Surrogate-model predictions

1. cubic LaPd3 (100)/tetragonal zinc tin phosphide (110) junction: ML-predicted r2SCAN+rVV10 (remark: this method failed a lab check: work of separation) work of separation 2.3 J/m²
2. ZrSi2-type hafnium digermanide (010)/orthorhombic Ir2Si (001) junction: ML-predicted r2SCAN+rVV10 work of separation 3.6 J/m²
3. rhombohedral thallium bismuth sulfide (10-14)/post-perovskite CaPtO3 (010) junction: ML-predicted r2SCAN+rVV10 work of separation 1.3 J/m²
4. cerium (111) in contact with zirconia (111) (baddeleyite structure): ML-predicted r2SCAN+rVV10 (remark: this method failed a lab check: a work of adhesion's change between two substrates) work of separation 1.8 J/m²
5. Cmcm HfSi2(001) on I-4 InPS4(100): ML-predicted r2SCAN+rVV10 (remark: this method failed a lab check: work of separation) work of separation 1.1 J/m²
6. cubic calcium (111)/rhombohedral SrZrN2 (10-14) junction: ML-predicted r2SCAN+rVV10 (remark: this method failed a lab check: work of separation) work of separation 0.8 J/m²
7. I4/mcm Ba3TiS5(001) on Pca21 PtGeSe(010): ML-predicted r2SCAN+rVV10 work of separation 0.8 J/m²
8. Ni(001) on BaO-ended BaSnO3(001) (cubic perovskite structure): ML-predicted r2SCAN+rVV10 (remark: this method failed a lab check: a work of adhesion's change between two substrates) work of separation 1 J/m²